compound & space group & functional & elastic tensor component C$_{11}$ [GPa] \\
\hline
CaLa6YSe4S3 & P63mc & ML-r2SCAN+rVV10 & 122 \\
rhombohedral Pd$_{2}$NiGa & No. 160 & ML-r2SCAN+rVV10 & 267 \\